# Output of a DFT surrogate for known or invented materials (not simulated directly)

[ML-r2SCAN] CeCrN2 [P63/mmc]: ħω_p = 1.3 eV
[ML-r2SCAN] SrRhSn₂ [Cmcm]: ħω_p = 4.2 eV
[ML-r2SCAN] SrLaScAg [Cmm2]: ħω_p = 2.1 eV
[ML-r2SCAN] CoPt₅ [C2/m]: ħω_p = 5.8 eV
[ML-r2SCAN, from the Fermi surface] Fe₃Co₄Al [R3̄m]: average plasma frequency ωp = 5.7 eV
[ML-r2SCAN] Nb₄V₆In₈W₃ [P1̄]: ħω_p = 2.0 eV
[ML-r2SCAN+rVV10, from the Fermi surface] Te₃Au₂Se₃ [C2/m]: average plasma frequency ωp = 3.5 eV
[ML-r2SCAN, from the Fermi surface] Pd₂Ga₃ [Immm]: average plasma frequency ωp = 6.1 eV